A fitted model's guesses for real and hypothetical materials

Within ML-GW (G₀W₀@HSE06), NbVAg2S6 in Cmcm is found to have an estimated bandgap of 0.7 eV.